Surrogate-model predictions

[ML-estimated HSE06] β-Ga₂O₃ (C2/m, no. 12), (F(O)–Nᵢ) defect complex: complex binding energy (F(O)⁺¹ + Nᵢ⁺¹ ⇌ (F(O)–Nᵢ)⁺², isolated defects minus complex) = -0.36 eV
[ML-predicted HSE06] rutile TiO2 (P42/mnm), La on Ti's site next to interstitial Mn: complex binding energy (neutral defects, isolated defects minus complex) = 2.56 eV
[surrogate HSE06] CuAu-type In₀.₅Ga₀.₅As, (C(As)–Ni(In)) defect complex, ordered alloy: complex binding energy (C(As)⁻¹ + Ni(In)⁻¹ ⇌ (C(As)–Ni(In))⁻², isolated defects minus complex) = -0.56 eV
[surrogate HSE06] C (Fd3̄m, no. 227), interstitial vanadium diffusion, diamond-cubic, q=-1: migration barrier = 3.21 eV
[surrogate HSE06] cubic CaF₂, (Ba(Ca)–Cᵢ) defect complex (remark: shallow levels aren't counted): trap level Et − Ev (-1/-2) = 9.45 eV
[ML-estimated HSE06] theta-Al2O3 (C2/m), Nb on Al's site next to S on O's site: complex binding energy (Nb(Al)⁺² + S(O)⁰ ⇌ (Nb(Al)–S(O))⁺², isolated defects minus complex) = 0.24 eV
[ML-predicted r²SCAN] NiSi₂ (Fm3̄m, no. 225), Ni-vacancy-assisted migration of Ni-site La, fluorite-type: migration barrier = 3.35 eV
[surrogate r²SCAN] AlN (P6₃mc, no. 186), interstitial vanadium diffusion, wurtzite, q=+3: migration barrier = 2.01 eV
[ML-estimated HSE06] zinc-blende GaAs (F-43m), In on Ga's site next to interstitial Ni: complex binding energy (neutral defects, isolated defects minus complex) = 0.08 eV
[ML-estimated HSE06] diamond cubic Si (Fd-3m), S on Si's site next to interstitial Cu: complex binding energy (EF = Ev + Eg/2, isolated defects minus complex) = 0.6 eV
[ML-HSE06] h-BN, (Sb(B)–Bᵢ) defect complex: complex binding energy (Sb(B)⁰ + Bᵢ⁰ ⇌ (Sb(B)–Bᵢ)⁰, isolated defects minus complex) = 3.21 eV
[estimated HSE06] monoclinic HfO₂ (P2₁/c, no. 14), (B(Hf)–Feᵢ) defect complex: complex binding energy (Fermi level at the host's own trapped hole's level, isolated defects minus complex) = 1.29 eV
[ML-HSE06] monoclinic ZrO2 (P21/c), interstitial Cu next to interstitial H: complex binding energy (EF = Ev + Eg/2, isolated defects minus complex) = 0.07 eV
[estimated HSE06] ordered Hf₀.₅Zr₀.₅O₂ (Pc, no. 7), (Cu(Zr)–W(Hf)) defect complex, ordered alloy: complex binding energy (Cu(Zr)⁻³ + W(Hf)⁻² ⇌ (Cu(Zr)–W(Hf))⁻⁵, isolated defects minus complex) = -0.38 eV
[ML-estimated HSE06] alpha-quartz SiO2 (P3221), interstitial C next to interstitial Fe: complex binding energy (EF = Ev + Eg/2, isolated defects minus complex) = 1.7 eV
[estimated HSE06] cubic O₃Sc₂, (B(Sc)–Hf(Sc)) defect complex: complex binding energy (neutral defects, isolated defects minus complex) = 0.57 eV
[estimated r²SCAN] TiN (Fm-3m), S migration by the vacancy mechanism, rock-salt, on Ti's site, paired with a vacancy of Ti: migration barrier = 3.94 eV
[surrogate HSE06] bixbyite In₂O₃ (Ia3̄, no. 206), (S(O)–Niᵢ) defect complex: complex binding energy (neutral defects, isolated defects minus complex) = 0.29 eV
[ML-estimated HSE06] GaN (P63mc), Ge migration by the interstitial mechanism, wurtzite, charge 0: migration barrier = 1.13 eV
[estimated HSE06] hexagonal La2O3 (P-3m1), S on O's site next to Zr on La's site: complex binding energy (neutral defects, isolated defects minus complex) = 0.65 eV
[estimated r²SCAN] TeZn (F4̄3m, no. 216), Cdᵢ diffusion, zinc-blende, q=+2: migration barrier = 0.42 eV
[ML-HSE06] beta-N₄Si₃ (P6₃/m, no. 176), (C(Si)–Ca(Si)) defect complex: complex binding energy (C(Si)⁰ + Ca(Si)⁻¹ ⇌ (C(Si)–Ca(Si))⁻¹, isolated defects minus complex) = 1.52 eV
[surrogate HSE06] sphalerite-type CdTe, (Ag(Cd)–P(Cd)) defect complex: complex binding energy (neutral defects, isolated defects minus complex) = 1.58 eV
[ML-estimated HSE06] wurtzite OZn, vanadium interstitial defect adjacent to interstitial Zn (remark: shallow levels aren't counted): trap level Et − Ev (+3/+2) = 2.08 eV